Machine-learning estimates, not calculations

IrF₃ (011̄2) with an Al (100) overlayer was studied in ML-predicted r2SCAN+rVV10 (remark: this method failed a lab check: work of separation), where its work of separation equals 2.26 J/m².